# Approximate values from a learned model for known or invented materials (not simulated directly)

crystal, symmetry, method, result
Ti5MoCo6, Cmmm, ML-r2SCAN, plasma frequency 3.5 eV
MgMn3Sn, P2/m, ML-r²SCAN+rVV10, plasma frequency 2.5 eV
MnNiRuZn, R-3, "ML-r²SCAN, from the Fermi surface", mean plasma frequency 3.0 eV
MgSnTe2, P4/mmm, ML-r²SCAN+rVV10, plasma frequency 1.4 eV
η-carbide Mo3Ni3C, -, ML-r2SCAN, plasma frequency 2.2 eV
CeMgMn3Zn2Rh12, Cm, ML-r2SCAN, plasma frequency 2.4 eV
Sc4Fe3SnGe11, R-3m, ML-r2SCAN, plasma frequency 2.1 eV
Rb3BaSi2Ag6, C2/m, ML-r2SCAN, plasma frequency 2.5 eV
Zr6RhAu, Pm-3, ML-r2SCAN, plasma frequency 3.4 eV
Ag2Ru6AuO18, C2, ML-r²SCAN+U, plasma frequency 0.9 eV
dinickel germanide, P63/mmc, ML-r2SCAN, plasma frequency 5.3 eV
La6Ge2Bi3Te, C2/m, ML-r²SCAN+rVV10, plasma frequency 2.1 eV